{"formula": "tetragonal Ta4Mo5", "sg": "I4/mmm, #139", "case": "(109) surface plane", "xc": "ML-DFT (r2SCAN)", "surface energy [J/m2]": 2.97}
{"formula": "amorphous As29Sn71", "xc": "ML-r2SCAN with HSE06's shift", "remark": "a learned potential made the glass; this method failed a lab check", "predicted Tauc gap [eV]": 0.28}
{"formula": "In0.4375Al0.5625As0.25Sb0.75/Zn0.6875Cd0.3125S0.25Te0.75 on In0.875Al0.125As(001)", "xc": "ML-HSE06+SOC", "remark": "this method failed a lab check", "electron barrier from the first layer into the second [eV]": -0.23}
{"formula": "In0.1875Al0.8125As0.0625Sb0.9375/In0.75Al0.25As0.75Sb0.25 heterojunction, strained to GaSb (001)", "xc": "ML-HSE06+SOC", "remark": "this method failed a lab check", "hole barrier from the first layer into the second [eV]": 0.19}
{"formula": "rhombohedral Ra2SrSbO6", "sg": "R-3, #148", "xc": "ML-DFT (r2SCAN)", "predicted band gap [eV]": 0.00}
{"formula": "fcc Al", "case": "dilute Co dopant", "xc": "ML-DFT (r2SCAN)", "heat of solution from its element [eV]": -0.71}
{"formula": "monoclinic BaZnCe", "sg": "C2/m, #12", "xc": "ML-DFT (r2SCAN)", "predicted band gap [eV]": 0.00}
{"formula": "yttrium arsenide contact to AlGaN2 (0001)", "xc": "ML-DFT (r2SCAN)", "interface energy [J/m²]": 1.37}
{"formula": "β-In0.25Ga1.75O3/β-Al0.75In0.5Ga0.75O3 heterojunction, strained to β-Al0.75Ga1.25O3 (001)", "xc": "an ML model of a dielectric-dependent hybrid+SOC", "remark": "this method failed a lab check", "electron barrier from the first layer into the second [eV]": 0.18}
{"formula": "PdSn on Si(110)", "xc": "ML-r2SCAN with HSE06 band edges", "remark": "this method failed a lab check", "electron barrier [eV]": 0.63}
{"formula": "orthorhombic NaAgS", "sg": "Pnma, #62", "xc": "ML-DFT (r2SCAN)", "electronic permittivity by r2SCAN": 4.95}
{"formula": "amorphous La81Fe9Si10 oxide", "xc": "ML-DFT (r2SCAN)", "remark": "a learned potential made the glass", "static dielectric constant": 23.7}